rhombohedral CdZnBa2Br8 (#146), (01-12)-oriented surface, from the bulk band edges | ML-r2SCAN+rVV10 | valence band maximum below the vacuum level: 6.96 eV